Machine-learning estimates, not calculations

Crystal  Symmetry  System  Theory  Result
bixbyite In2O3  -  Mo_In-Na_i  estimated hybrid DFT (HSE06)  E_bind (positive means attraction) for Mo_In[+2] + Na_i[+1] ⇌ (Mo_In-Na_i)[+3] -0.66 eV
4H-SiC  P63mc, hexagonal  Ta_C-H_i  estimated hybrid DFT (HSE06)  E_bind (positive means attraction) for Ta_C[+1] + H_i[−1] ⇌ (Ta_C-H_i)[0] 1.43 eV
β-Si3N4  P63/m, hexagonal  Ga_Si-Li_i  ML-estimated hybrid DFT (HSE06)  E_bind (positive means attraction) for Ga_Si[−1] + Li_i[+1] ⇌ (Ga_Si-Li_i)[0] 0.81 eV
zinc-blende Si0.5Ge0.5  -  Cr_i-Cu_i, alloy with ordered site occupancy  estimated hybrid DFT (HSE06)  E_bind (positive means attraction) for EF = Ev + Eg/2 0.34 eV